Machine-learning estimates, not calculations

Within ML-estimated r²SCAN+rVV10, c-BN(100) covered by SrO2(001) is found to have an interfacial work of separation of 3.5 J/m2.
R-3m RbLaO2(10-14) on Fd-3m C(110) was studied in ML-estimated r²SCAN+rVV10, where its interfacial work of separation equals 0.7 J/m2.
TaC(100) covered by LaMg(110) was studied in ML-estimated r²SCAN+rVV10, where its interfacial work of separation equals 2.1 J/m2.
Within ML-estimated r²SCAN+rVV10, P63/mmc Ti(0001) on I41/amd BaCu2O2(112) (remark: this method failed a lab check: work of separation) is found to have an interfacial work of separation of 4 J/m2.
Pbam Ti9Se2(010) on P63/m Nb3Se4(10-10) was studied in ML-estimated r²SCAN+rVV10, where its interfacial work of separation equals 1.5 J/m2.
Within ML-estimated r²SCAN+rVV10, SrCO3(101) covered by HfSi(210) (remark: this method failed a lab check: work of separation) is found to have an interfacial work of separation of 1 J/m2.
Within ML-estimated r²SCAN+rVV10, ScB2(0001) covered by hexagonal C(0001) is found to have an interfacial work of separation of 1.3 J/m2.
Hf(10-11) covered by TaC(100) was studied in ML-estimated r²SCAN+rVV10, where its interfacial work of separation equals 3.7 J/m2.